{"formula": "scandium zirconate", "sg": "P1", "xc": "ML-r2SCAN", "ion-clamped dielectric constant": 4.65}